Estimated by a model fitted to DFT

ML-estimated r2SCAN+rVV10 gives P63/mmc Ru(10-11) on Pmc21 AlGaN2(010) [wurtzite (10-10)] (remark: this method failed a lab check: work of separation) a work of separation of 2.96 J/m².
ML-estimated r2SCAN+rVV10 gives Zn (0001) on a VSi2 (11−21) (C40 structure) substrate (remark: this method has passed no lab check, and failed one on pairs that react) a work of separation of 1.78 J/m².
ML-estimated r2SCAN+rVV10 predicts that I4/mcm Hf2Si(101) on Fm-3m Pt(111) has a work of separation of 5.57 J/m².
ML-estimated r2SCAN+rVV10 gives a hexagonal ZnO (10-10)/orthorhombic Ca2Sn (100) stack a work of separation of 1.85 J/m².
ML-estimated r2SCAN+rVV10 gives P6/mmm YSi2(11-20) on I4/mcm TlInSe2(100) (remark: this method failed a lab check: work of separation) a work of separation of 0.5 J/m².
ML-estimated r2SCAN+rVV10 gives I41/amd YSi2(001) on Pm-3m ScAl3(110) a work of separation of 2.44 J/m².
ML-estimated r2SCAN+rVV10 gives Pnma PtSi(011) on Pnma IrGe(001) a work of separation of 3.39 J/m².
ML-estimated r2SCAN+rVV10 predicts that a perovskite Ti3AlC (110)/rhombohedral B6P (01-12) stack (remark: this method failed a lab check: work of separation) has a work of separation of 4 J/m².
ML-estimated r2SCAN+rVV10 gives a hexagonal AlN (0001)A/tetragonal ZrO2 (101) stack a work of separation of 2.62 J/m².
ML-estimated r2SCAN+rVV10 predicts that a fcc Pb (111)/orthorhombic RuGa2 (001) stack (remark: this method failed a lab check: work of separation) has a work of separation of 1.73 J/m².
ML-estimated r2SCAN+rVV10 gives a cubic TiC (100)/orthorhombic PtGeSe (010) stack (remark: this method failed a lab check: work of separation) a work of separation of 0.83 J/m².
ML-estimated r2SCAN+rVV10 gives Pnma NiSi(001) on P3121 BeF2(10-10) (remark: this method failed a lab check: work of separation) a work of separation of 0.56 J/m².
ML-estimated r2SCAN+rVV10 predicts that Ce(111) on CaMoO4(001) (scheelite structure) (remark: this method failed a lab check: a work of adhesion's change between two substrates) has a work of separation of 2.2 J/m².
ML-estimated r2SCAN+rVV10 gives a cubic DyH2 (111)/orthorhombic ZrGe2 (001) stack a work of separation of 1.7 J/m².
ML-estimated r2SCAN+rVV10 predicts that Pm-3m VIr3(100) on Fm-3m La(111) has a work of separation of 4.21 J/m².
ML-estimated r2SCAN+rVV10 predicts that Cmcm YSi(010) on P-3m1 BaMg2P2(10-11) (remark: this method failed a lab check: work of separation) has a work of separation of 1.19 J/m².
ML-estimated r2SCAN+rVV10 predicts that a fcc Au (110)/fergusonite GdNbO4 (110) stack (remark: this method failed a lab check: work of separation) has a work of separation of 0.87 J/m².
ML-estimated r2SCAN+rVV10 predicts that a tetragonal Cu2ZnGeS4 (110)/cuprite Cu2O (110) stack has a work of separation of 1.3 J/m².
ML-estimated r2SCAN+rVV10 gives P63/mmc Tl(0001) on R3m NiS(11-20) a work of separation of 1.09 J/m².
ML-estimated r2SCAN+rVV10 gives a trirutile MgTa2O6 (100)/TiO2 (100) [P42/mnm] stack a work of separation of 2.69 J/m².
ML-estimated r2SCAN+rVV10 gives a TaN (11-20) [P-6m2]/trigonal GaPO4 (10-10) stack (remark: this method failed a lab check: work of separation) a work of separation of 1.8 J/m².
ML-estimated r2SCAN+rVV10 gives a C15 NdMg2 (100)/rock-salt TbAs (100) stack a work of separation of 1.92 J/m².
ML-estimated r2SCAN+rVV10 gives Imma Zn2SnO4(001) [spinel (100)] on F-43m TiPtGe(110) a work of separation of 2.61 J/m².
ML-estimated r2SCAN+rVV10 gives a rhombohedral Pt2Te3 (0001)/orthorhombic RuGa2 (001) stack (remark: this method failed a lab check: work of separation) a work of separation of 1.17 J/m².
ML-estimated r2SCAN+rVV10 gives a bcc W (110)/rhombohedral TlBiS2 (0001) stack (remark: this method failed a lab check: work of separation) a work of separation of 0.74 J/m².
ML-estimated r2SCAN+rVV10 gives a L21 Co2FeAl (100)/orthorhombic SrRuO3 (010) stack a work of separation of 4.36 J/m².
ML-estimated r2SCAN+rVV10 predicts that a cubic TmMg (100)/cubic V3Ge (110) stack has a work of separation of 3.28 J/m².
ML-estimated r2SCAN+rVV10 predicts that a cubic ScB12 (110)/orthorhombic Ni2Ge (001) stack has a work of separation of 4.4 J/m².
ML-estimated r2SCAN+rVV10 gives a tetragonal Hf3Ge2 (100)/pyrochlore Ca2Ta2O7 (100) stack (remark: this method failed a lab check: work of separation) a work of separation of 1.85 J/m².
ML-estimated r2SCAN+rVV10 predicts that a hexagonal Tb (0001)/tetragonal Mo5Si3 (110) stack has a work of separation of 3.68 J/m².
ML-estimated r2SCAN+rVV10 predicts that a hexagonal Pd2Ge (10-10)/tetragonal ZrO2 (100) stack (remark: this method failed a lab check: work of separation) has a work of separation of 1.21 J/m².
ML-estimated r2SCAN+rVV10 gives Fd-3m MgCu2(111) on P-3m1 CaMg2As2(0001) (remark: this method failed a lab check: work of separation) a work of separation of 1.44 J/m².